Estimates from a network trained on simulations for known or invented materials (not first-principles results)

With ML-r²SCAN, we obtain for BaLa2CN4 in Cmcm a shear modulus of 35.3 GPa. Calculations on La2InRuO6 in #225 with ML-r²SCAN yield a shear modulus of 59 GPa. With ML-r²SCAN, we obtain for Sr4AgAs6PAu8 in #115 a shear modulus of 20.9 GPa. Calculations on Bi9I2 in P21/m with ML-r2SCAN+rVV10 yield a shear modulus of 9.0 GPa.